Predictions of a model fitted to DFT for materials that may not exist

Task: estimate the ML-r2SCAN result for Bi2MgIrO6 [P21/c] (remark: without LO-TO splitting).
Answer: top optical phonon 634 cm⁻¹